Estimates, from a fitted model

Columns: ML-estimated volume per atom [Å^3]; ML-estimated bulk modulus B [GPa]; ML-estimated Debye temperature [K]; ML-estimated room-temperature thermal conductivity [W/(m K)]; ML-estimated linear expansion coefficient [ppm/K]
Fm-3m Te0.99PbS0.01 33.2 41 167 2.01 20.4
Co5BaNa3O10 11.83 100 400 3.70 13.5
MoMnFe2O6 11.47 110 396 2.62 10.3
LiH6C2AsO3Se 11.61 15 268 1.46 25.2
CsPF6 16.95 12 175 1.27 34.7
IrI4 34.6 19 115 1.34 25.7
PrCsGeO3 20.3 49 245 1.10 14.5
H8Pt0.9Pd0.1C4S2I2 14.88 12 171 1.72 26.0
LaCa3PC3O13 12.12 90 487 1.83 13.4
Rb2Mo9Ba11 40.7 16 120 2.73 19.8
C12H3BS12Mn4 17.56 20 242 3.30 18.1
Ba4NbRh3Cl12 26.2 34 194 0.62 22.3
NaBaYSi2O7 14.18 80 447 1.70 10.2
NbDySi 20.1 110 311 10.5 9.2
NiBi2Ca3O9 12.67 130 398 2.48 11.3
CuClInTa2O7 13.49 110 343 2.42 7.1